SnHfAg2 [P4/mmm] was studied in ML-r2SCAN, where its cohesive energy with spin-orbit coupling equals 3.78 eV/atom.
Within ML-r²SCAN+rVV10 and r²SCAN, ThLi2Ba2Se5 [C2/m] is found to have an electron polaron mass of 0.88 m_e.